Estimated by a model fitted to DFT

ε-Ni₃N (11-21)/body-centered cubic Nb (110) / ML-predicted r2SCAN+rVV10 / work of separation 4.87 J/m²